Estimates for ideal, clean interfaces

{"compound": "Ibam V₆Si₅ (110) deposited on Im3̄m Ta (110)", "method": "ML-r²SCAN+rVV10", "work of interfacial separation [J/m²]": 4.54}
{"compound": "P4/mbm YB4(100) on P-3m1 SrZn2P2(0001)", "method": "ML-r²SCAN+rVV10", "remark": "this method failed a lab check: work of separation", "work of interfacial separation [J/m²]": 2.11}
{"compound": "Cmce Ga(111) on Pm-3n Nb3Pt(110)", "method": "ML-r²SCAN+rVV10", "work of interfacial separation [J/m²]": 3.95}
{"compound": "Ca (111)/Ta₃N₅ (110) stack", "method": "ML-r²SCAN+rVV10", "remark": "this method failed its lab check", "work of separation (WoS) [J/m²]": 1.88}
{"compound": "Pm3̄m Pd₃Sn (110) deposited on Fm3̄m NiSi₂ (110)", "method": "ML-r²SCAN+rVV10", "work of interfacial separation [J/m²]": 3.44}
{"compound": "Immm V3B4(112) on P6/mmm YSi2(11-20)", "method": "ML-r²SCAN+rVV10", "work of interfacial separation [J/m²]": 2.61}
{"compound": "Cr (110)/B-terminated Ta₂B (001) stack", "method": "ML-r²SCAN+rVV10", "remark": "this method has passed no lab check, and failed one on pairs that react", "work of separation (WoS) [J/m²]": 4.75}
{"compound": "P6₃/mcm Ti₅Si₃ (101̄0) deposited on P6₃/mmc V₂AlC (0001)", "method": "ML-r²SCAN+rVV10", "work of interfacial separation [J/m²]": 5.01}
{"compound": "Fm-3m Pt(100) on P42/mnm RuIn3(001)", "method": "ML-r²SCAN+rVV10", "remark": "this method failed a lab check: work of separation", "work of interfacial separation [J/m²]": 3.3}
{"compound": "Pmmn Cu₃Sn (100) deposited on Amm2 KNbO₃ (010)", "method": "ML-r²SCAN+rVV10", "remark": "this method failed a lab check: work of separation", "work of interfacial separation [J/m²]": 0.77}
{"compound": "Pm3̄m KTaO₃ (110) deposited on Ibam SiSe₂ (010)", "method": "ML-r²SCAN+rVV10", "work of interfacial separation [J/m²]": 0.28}
{"compound": "Im3̄m Cs (111) deposited on Im3̄m Mo (110)", "method": "ML-r²SCAN+rVV10", "work of interfacial separation [J/m²]": 0.77}
{"compound": "C2/m TaTe₂ (201̄) deposited on R3̄m GeSb₂Te₄ (0001)", "method": "ML-r²SCAN+rVV10", "remark": "this method failed a lab check: work of separation", "work of interfacial separation [J/m²]": 0.29}
{"compound": "P4̄m2 AlInP₂ (001) [zincblende (100)] deposited on Pa3̄ RuTe₂ (100)", "method": "ML-r²SCAN+rVV10", "work of interfacial separation [J/m²]": 0.69}
{"compound": "I4/mmm Gd₂BiO₂ (001) deposited on R3̄m LiPb (112̄0)", "method": "ML-r²SCAN+rVV10", "work of interfacial separation [J/m²]": 1.32}
{"compound": "P6̄m2 WN (101̄0) deposited on P6₃/mmc Dy (0001)", "method": "ML-r²SCAN+rVV10", "work of interfacial separation [J/m²]": 3.51}